Bi₃Cu(010) [P2₁/c] by ML-r²SCAN+rVV10 → surface energy 0.36 J/m2
PbGeO₄ [I-4], at 300 K by ML-DFT (r2SCAN) → isotopically pure lattice thermal conductivity 2.80 W/(m K)
bilayer CrSiTe₃ by ML-r²SCAN+rVV10 (remark: this method failed a lab check) → work of separation 0.274 J/m²
Ga [Fm-3m], dilute Te solute by ML-DFT (r2SCAN) → heat of solution from its element 0.95 eV
P63/mmc Na3Sb(10-11) on Pnma SrSnO3(010) by ML-r²SCAN+rVV10 (remark: this method failed a lab check) → work of separation 1.63 J/m²
NiTaV₆ [Cmmm] by ML-DFT (r2SCAN) → bulk modulus 194 GPa
Co₂NiSiO₄(110) [Cm], from the bulk band edges by ML-r²SCAN+U → ionization energy 4.92 eV
bilayer LuTe3 by ML-r²SCAN+rVV10 (remark: this method failed a lab check) → work of separation 0.391 J/m²
Na₃SbBr₂Cl₆ [P1] by ML-r²SCAN+rVV10 → mean electron mass 1.60 m_e
β-In0.25Ga1.75O3/β-Al0.75In0.5Ga0.75O3 on β-Ga2O3(010) by an ML model of a dielectric-dependent hybrid + SOC (remark: this method failed a lab check) → electron barrier from the first layer into the second 0.19 eV
Mg3MnH7 [P63/mmc], (21-30) surface, from the bulk band edges by ML-DFT (r2SCAN) → ionization energy 4.07 eV
BaLa2O2 [I4/mmm], (105) surface by ML-DFT (r2SCAN) → work function 2.43 eV